ML-r2SCAN meta-GGA predicts that the (110) face of CdIn2ZrN4 (space group Pmn21) has an ionization potential (IP) of 5.2 eV.
ML-r2SCAN+rVV10 predicts that the (103) face of NaZn4As3 (space group P4/mmm) has an ionization potential (IP) of 4.1 eV.
ML-r2SCAN+D4 predicts that the (101) face of GeClF (space group Pnma) has an ionization potential (IP) of 6.9 eV.
ML-r2SCAN+rVV10 gives the (100) surface of KHgAuS2 (space group P2/c) an ionization potential (IP) of 4.6 eV.
ML-r2SCAN+rVV10 predicts that the (221) face of SbB2O3F3 (space group Cm) has an ionization potential (IP) of 7.8 eV.
ML-r2SCAN meta-GGA gives the (104) face of Rb2CuPdI5 (space group P4/mmm) an ionization potential (IP) of 5.1 eV.
ML-r2SCAN+rVV10 gives the (20-21) face of GaAs (space group P63mc) an ionization potential (IP) of 5.1 eV.
ML-r2SCAN meta-GGA gives the (0001) surface of Ca5Ta4O15 (space group P321) an ionization potential (IP) of 5.7 eV.
ML-r2SCAN meta-GGA predicts that the (110) face of ZnIn2SiN4 (space group Pmn21) has an ionization potential (IP) of 5.2 eV.
ML-r2SCAN meta-GGA gives the (010) face of DyAgW2O8 (space group P2/c) (remark: 4f levels left out) an ionization potential (IP) of 6.5 eV.
ML-r2SCAN meta-GGA gives the (010) surface of AgIn2PN4 (space group Pmn21) an ionization potential (IP) of 4.9 eV.
ML-r2SCAN meta-GGA predicts that the (112) face of Ba3Ra2Sn10O15 (space group P42/m) has an ionization potential (IP) of 4.1 eV.
ML-r2SCAN meta-GGA predicts that the (210) face of pyrite-type ZnS2 has an ionization potential (IP) of 5.5 eV.
ML-r2SCAN meta-GGA gives the (001) face of Si3O4N2H2 (space group C2/c) an ionization potential (IP) of 6.3 eV.
ML-r2SCAN meta-GGA predicts that the (201) face of Sn(TeO3)2 (space group Pa-3) has an ionization potential (IP) of 6.5 eV.
ML-r2SCAN+rVV10 gives the (110) face of Cd4AlPTe4 (space group P-421m) an ionization potential (IP) of 5.5 eV.
ML-r2SCAN meta-GGA gives the (001) surface of AuB15As8In8 (space group C2) an ionization potential (IP) of 4.5 eV.
ML-r2SCAN+rVV10 gives the (001) face of BaB2O4 (space group Pbcn) an ionization potential (IP) of 5.8 eV.
ML-r2SCAN meta-GGA predicts that the (310) face of CdMnCr4S8 (space group F-43m) has an ionization potential (IP) of 5.4 eV.
ML-r2SCAN meta-GGA gives the (1-11) surface of K2Te3O7 (space group P-1) an ionization potential (IP) of 5.6 eV.
ML-r2SCAN+rVV10 gives the (010) face of Zn2SnGeP4 (space group Pc) an ionization potential (IP) of 5.4 eV.
ML-r2SCAN+U+rVV10 gives the (010) face of K2W2O7 (space group P21/c) an ionization potential (IP) of 5.6 eV.
ML-r2SCAN meta-GGA predicts that the (150) surface of B6O3N4 (space group Fdd2) has an ionization potential (IP) of 6.4 eV.
ML-r2SCAN meta-GGA gives the (110) face of Sc2Si2O7 (space group C2/m) an ionization potential (IP) of 7.5 eV.